| Compound | Space group | Theory | Elastic stiffness constant C13 [GPa] |
|---|---|---|---|
| Ca2Fe2Ir3 | C2/m | ML-r2SCAN | 84 |
| TiAu5Zn4 | Pmmm | ML-r2SCAN | 124 |
| ordered Al0.25Ga0.75Co | P4/mmm | ML-r2SCAN | 139 |
| YTeO3(NO3) | Cmce | ML-r2SCAN+rVV10 | 26 |